Estimated by a model fitted to DFT

Formula & Space group & System & Theory & Migration barrier [eV] \\
\hline
ZrO$_{2}$ & P4$_{2}$/nmc, no. 137 & oxygen-vacancy-assisted migration of oxygen-site arsenic, tetragonal, q = -1 & surrogate DFT-r2SCAN & 2.99 \\